# Neural-network predictions for real and hypothetical materials (not simulated directly)

At the ML-r2SCAN with hybrid band edges level, the interface between a-Ho0.7Hf0.3O1.65 and 1L MoS2 (remark: a learned potential made the glass; this method failed a lab check; 4f levels left out) shows a conduction-edge offset (barrier for electrons) of 3.28 eV.
At the ML-r2SCAN+rVV10 with HSE06 band edges level, Pm-3m RuAl(100) on F-43m InSb(110) (remark: this method failed a lab check) shows an electron barrier height of -0.17 eV.
According to ML-r2SCAN+rVV10 with HSE06 band edges, a Te vacancy (V_Te) in Na6Si2SrTe7 (P-3m1) (Δμ at the growth limit of lowest defect ΔHf) (remark: further charges may be stable) has an E_form (EF at midgap) of 1.72 eV.
According to ML-r²SCAN, amorphous Y48Ti40Ge12 oxide (remark: a learned potential made the glass) has a static dielectric constant ε0 of 20.1.
At the ML-r2SCAN+U+rVV10 level, ordered CoI0.5Br1.5 (P2221) shows a hole effective mass of 2.82 m₀.
At the ML-r2SCAN+rVV10 level, P63/mmc Lu(0001) on I4/mcm W5Si3(101) (remark: this method failed a lab check) shows a W_sep of 3.91 J/m².
According to ML-r²SCAN, the (01-12) surface of Y3C2 (P-3m1) has a surface energy γ of 0.95 J/m².
According to ML-r²SCAN, a dilute Zr solute in Sn (I41/amd) has a solution energy relative to the elemental solute of 0.24 eV.
According to ML-r2SCAN+rVV10, amorphous Pb61Cu33Ba6 oxide (remark: a learned potential made the glass) has a density of 7.53 g cm⁻³.
At the ML model of a dielectric-dependent hybrid + spin-orbit coupling level, the Ba0.5Ca0.5Zr0.75Sn0.25O3–K0.5Na0.5NbO3 heterointerface on La0.5Bi0.5ScO3(001) (remark: this method failed a lab check) shows a VBO (Ba0.5Ca0.5Zr0.75Sn0.25O3 − K0.5Na0.5NbO3) of -0.67 eV.
According to ML-HSE, CrMg3O8Pt2 (Pmc21) has an optical dielectric constant of 5.59.
At the ML-r2SCAN+U on a learned potential's paths level, Sr migration by the interstitial mechanism in Sr2Ti6O13 (C2/m) (charge: 2, path: the easiest) shows an E_mig of 2.38 eV.
According to ML-r²SCAN, rubidium aluminium molybdate (Pbcn) has an electron effective mass m* of 6.4 m₀.
At the ML-r²SCAN level, TaReIr2 (I4/mmm) shows a plasma frequency of 6.86 eV.
At the ML-HSE level, a P self-interstitial (P_i) in In4P7SbSr (I41/amd) (remark: further charges may be stable) shows a (+/0) defect level above the top of the valence band of 0.68 eV.
At the ML-HSE06 on a learned potential's paths level, vacancy-mediated Ni self-diffusion in BaNiO5Yb2 (Immm) (ion charge: 2, path: the easiest) shows an E_mig of 2.28 eV.
According to ML-r²SCAN, an Al2BP3(100) slab (Cmc21) has a surface energy γ of 0.90 J/m².
According to ML-r²SCAN, HfKO3Rb (C2/c) has a compression modulus of 54 GPa.
At the ML-RPBE level, an ordered Nb3Ga0.5Al0.5(201) slab (Pm-3) shows an E_ads(O) from RPBE of -2.22 eV.
According to ML-r²SCAN, AuCCo2Pt (P4/mmm) has a predicted VBM–CBM gap of 0.00 eV.
At the ML-HSE level, BaZnVF7 (P21/c) shows a predicted VBM–CBM gap of 3.69 eV.
According to ML-r2SCAN+rVV10, AlO6SnTa (P312) has an electron effective mass m* of 0.67 m₀.
At the ML-r2SCAN with HSE06's shift level, glassy Zr29.6Ga4.4O65.9 (remark: a learned potential made the glass; this method failed a lab check) shows a predicted band gap energy by the Tauc method of 5.10 eV.
At the ML-HSE level, I on Se's site in InSe (C2/m) (remark: further charges may be stable) shows a (+/0) defect level above the top of the valence band of 1.59 eV.